Within ML-DFT-r2SCAN, ordered Cd3Mo0.5W0.5O6 (#146) is found to have an absolute value of the hydrostatic piezoelectric modulus d_h of 6.05 pC/N.
Gd2BeB2O7 (#113) was studied in ML-r2SCAN and HSE06, where its absolute value of the hydrostatic piezoelectric modulus d_h equals 0.28 pC/N.
the cobalt cadmium selenide Co2CdSe4 (#121) was studied in ML-DFT-r2SCAN, where its absolute value of the hydrostatic piezoelectric modulus d_h equals 0.00 pC/N.
Within ML-DFT-r2SCAN, ZnMgAsP (Cc) is found to have an absolute value of the hydrostatic piezoelectric modulus d_h of 1.74 pC/N.